Surrogate-model predictions

Task: estimate the surrogate r2SCAN+rVV10 result for the VTc(111) [Pm3̄m]/CuAl(001) [C2/m] interface.
Answer: work per unit area to separate the interface into two free surfaces 4.54 J m⁻²